the tantalum tungsten carbide Ta2W2C3 (Pmc21, #26) was studied in ML-r²SCAN, where its total magnetic moment per atom equals 0.00 Bohr magnetons per atom. LuGaSi (P-6m2) was studied in ML-r²SCAN, where its total magnetic moment per atom equals 0.00 Bohr magnetons per atom.